1. ordered Ba₀.₂₅Sr₀.₇₅AgBi (C2/m), Bi interstitial migration, path: the easiest: ML-r²SCAN+rVV10 on a learned potential's paths migration barrier 0.43 eV
2. Cu (110) [Fm3̄m] deposited on VB (010) [Cmcm]: ML-r²SCAN+rVV10 (remark: this method failed a lab check) work of separation 4.09 J/m²
3. Sb (0001) [R3̄m]/SnO₂ (110) [P4₂/mnm] interface: ML-r²SCAN+rVV10 with HSE06 band edges (remark: this method failed a lab check) electron barrier -0.38 eV
4. amorphous Y54Ti42O4 oxide: ML-r²SCAN+rVV10 (remark: a learned potential made the glass) formation energy -3.66 eV/atom
5. W (110)–BeO (112̄0) (wurtzite type) interface: ML-r²SCAN+rVV10 with HSE06 band edges electron barrier 5.04 eV
6. CdS (111)A [F4̄3m] grown on CuInSe₂ (110) [I4̄2d]: ML-r²SCAN+rVV10 with HSE06 band edges valence offset (film less substrate) -1.08 eV
7. Y₄PdPt₃ (Pmm2): ML-r²SCAN (remark: without LO-TO splitting) highest zone-center phonon frequency 173 cm-1
8. melt-quenched amorphous Al₁₂Hf₁₀.₂Si₈.₆Sr₆.₈O₆₂.₄: ML-r²SCAN (remark: a learned potential made the glass) static dielectric constant 10.3